formula	functional	density ρ [g/cm^3]
Ge₅As₄₁Te₆Se₄₈ glass	an ML model of a learned potential	4.33